1. rhombohedral RhRu4 (space group R-3m): ML-r²SCAN estimated band gap 0.00 eV